Estimates, from a fitted model

# ML-estimated polycrystalline shear modulus [GPa]; ML-estimated heat conductivity [W/(m K)]; ML-estimated average atomic volume [Å³]; ML-estimated enthalpy of formation [eV/atom]; ML-estimated bulk modulus K [GPa]
Hf$_{3}$N$_{2}$ (P6$_{3}$/mmc): 131 20.4 13.75 -1.62 222
Co$_{4}$NdSb$_{12}$: 58 3.65 22.4 -0.27 91
Ti$_{4}$Y$_{2}$Ba$_{2}$O$_{13}$ (C2/m): 78 1.75 12.69 -3.53 128
MgNiZnGe$_{4}$MnO$_{12}$: 61 3.66 11.47 -2.05 150
HoCrO$_{1.2}$S$_{1.8}$: 58 3.02 15.46 -2.30 115
SrMgSi$_{2}$O$_{6}$: 67 4.24 11.64 -3.33 104
PdTiZr: 48.0 24.5 17.92 -0.48 133
Al3Te: 25.2 28.7 22.6 -0.23 50
MgP$_{2}$: 24.9 7.2 22.4 -0.53 51
MoCa$_{3}$S$_{6}$: 19.4 1.75 23.8 -1.60 44.7
Ta$_{2}$La$_{4}$Te$_{6}$O$_{23}$: 36.5 1.17 15.02 -2.38 70
CuNiCr: 71 26.9 11.85 0.03 155
Mg$_{2}$Si$_{0.1975}$Ge$_{0.5925}$Sn$_{0.2}$Sb$_{0.01}$: 43.3 2.90 22.4 -0.33 52
NdLiK$_{2}$P$_{2}$ (Cmce): 20.0 1.44 26.2 -0.94 31.6
ZnCsI$_{3}$: 5.7 0.410 42.7 -1.21 11.0
Ge$_{0.08}$Sn$_{0.92}$: 20.5 27.7 28.3 -0.03 52